CoPt3Ge4 (space group P2/m); ML-DFT (r2SCAN); shear modulus 64 GPa